Estimates for ideal, clean interfaces

Fd-3m Ge(100) on I4mm BaSrTi2O6(110) [perovskite (100)] was studied in ML-predicted r2SCAN+rVV10, where its W_sep equals 1 J m-2.
Within ML-predicted r2SCAN+rVV10, ScB12 (110) (Fm-3m)/ZrSe3 (001) (P2_1/m) (remark: this method failed a lab check: work of separation) is found to have a W_sep of 1.36 J m-2.
Within ML-predicted r2SCAN+rVV10, Hf (10-10) (P6_3/mmc)/LaRh (010) (Cmcm) is found to have a W_sep of 2.6 J m-2.
Pm-3m NbRh3(110) on Fm-3m Co2FeGa(100) was studied in ML-predicted r2SCAN+rVV10, where its W_sep equals 5.08 J m-2.
Within ML-predicted r2SCAN+rVV10, Fd-3m La2Sn2O7(100) on Fm-3m BaO(100) is found to have a W_sep of 1.28 J m-2.
Within ML-predicted r2SCAN+rVV10, Au (111) (Fm-3m)/NaNO3 (11-20) (R-3c) (remark: this method failed a lab check: work of separation) is found to have a W_sep of 0.36 J m-2.
Within ML-predicted r2SCAN+rVV10, Pnma SrHfO3(101) on F-43m TiCoSb(100) is found to have a W_sep of 1.59 J m-2.
Within ML-predicted r2SCAN+rVV10, Mo2N (101) (I4_1/amd)/Ag3Sn (021) (Pmmn) is found to have a W_sep of 3.23 J m-2.